Estimated by a model fitted to DFT

We ran ML-predicted r2SCAN+rVV10 on Fm-3m PaAs(100) on P42/mnm ZnSb2O6(100) (remark: this method failed a lab check: work of separation) and found that its separation work is 4.09 J/m2.
We ran ML-predicted r2SCAN+rVV10 on the rutile-type GeO₂(101)/Ir(001) interface (remark: this method failed a lab check: a work of adhesion's change between two substrates) and found that its ideal work of separation (W_sep) is 2.07 J/m2.